Estimates for ideal, clean interfaces

When Pb(111) in contact with Nb<sub>2</sub>O<sub>5</sub>(110) (B-type pentoxide type) is calculated with surrogate r2SCAN+rVV10 (remark: this method failed a lab check: a work of adhesion's change between two substrates), the work of separation W<sub>sep</sub> is 0.52 J m⁻².
When LaPb<sub>3</sub>(111) (Pm-3m) deposited on Zr<sub>3</sub>AlN(001) (Cmcm) is calculated with surrogate r2SCAN+rVV10, the work of separation W<sub>sep</sub> is 2.2 J m⁻².
When AuSn(10-10) (P6<sub>3</sub>/mmc) deposited on ScGe(111) (Cmcm) is calculated with surrogate r2SCAN+rVV10, the work of separation W<sub>sep</sub> is 1.37 J m⁻².
We ran surrogate r2SCAN+rVV10 on FePt(001) (P4/mmm) deposited on ZrO<sub>2</sub>(100) (Pca2<sub>1</sub>) (remark: this method failed a lab check: work of separation) and found that its work of separation W<sub>sep</sub> is 2.09 J m⁻².